## Ag8SiS6 [Pna21], Si migration by the interstitial mechanism, charge: 2, path: the easiest
ML-r²SCAN+rVV10 on a learned potential's paths results
migration energy: 0.73 eV

## NaAsSi<sub>2</sub>S<sub>6</sub> [C2/c], sodium vacancy hopping, ion charge: 1, path: the easiest
ML-HSE06 on a learned potential's paths results
migration energy: 0.80 eV

## HfTiZn2Ag [Amm2], Zn migration by the interstitial mechanism, path: the easiest
ML-r²SCAN on a learned potential's paths results
migration energy: 0.18 eV

## La6WO12 [P21/c], La migration by the vacancy mechanism, charge: 3, path: the easiest
ML-HSE06 on a learned potential's paths results
migration energy: 1.94 eV